Estimates for ideal, clean interfaces

| Formula | Theory | Remark | Work of separation [J/m²] |
|---|---|---|---|
| Pbam Ru5Si3 (100) grown on Amm2 BaTiO3 (100) | ML-r²SCAN+rVV10 | this method failed a lab check: work of separation | 2 |
| P-3m1 Ba3MgNb2O9(11-20) on R-3m B(11-20) | ML-r²SCAN+rVV10 | - | 1.9 |
| Pnma PdSi(101) on Pm-3m ZrRu(111) | ML-r²SCAN+rVV10 | - | 4.1 |
| Ga (010) on top of Al-terminated AlB2 (0001) | ML-r²SCAN+rVV10 | this method has passed no lab check, and failed one on pairs that react | 1.8 |